This document contains no calculations or measurements, only machine-learned estimates of what each named method would give. Some random noise has been added.

For Li at an interstitial site at the plane of contact between Ga and SiGe(001) (remark: an idealized interface), the ML-r2SCAN segregation energy (best interface site versus semiconductor bulk, negative values favour pile-up) is -0.9 eV.
The ML-HSE06 value of the pair binding energy (neutral charge states, negative if unbound) for the Sc_Ge substitutional defect and an extra Zn atom between lattice sites in adjacent positions in the SiGe, ordered as zinc blende (the real alloy is random) lattice is 3.36 eV.
In ML-HSE06, the incremental binding energy (separate cluster and interstitial minus the combined complex, all neutral) associated with Cr at an interstitial site trapped by the vacancy-centred S2V cluster in Ge (Fd-3m) is 2.77 eV.
The entry for the TiAl(101)/La2SiO5(-101) (X1 oxyorthosilicate structure) junction incorporating F at 3/4 monolayer coverage (remark: this method failed a lab check: a work of adhesion's change between two substrates) records the ML-r2SCAN+rVV10 relaxed work of separation as about 0.6 J/m².
The predicted neutral binding energy (referenced to the two isolated neutral defects, positive if pairing is favoured) for a single Na atom replacing W with the Na_W substitutional defect as its nearest neighbour in monolayer WSe2, using ML-HSE06, is about 0.81 eV.
According to ML-HSE06, the pairing energy (isolated neutral defects minus neutral pair, positive if bound) for a defect pair in anatase TiO2 with the Nb interstitial next to an interstitial Cu atom equals about 0.10 eV.
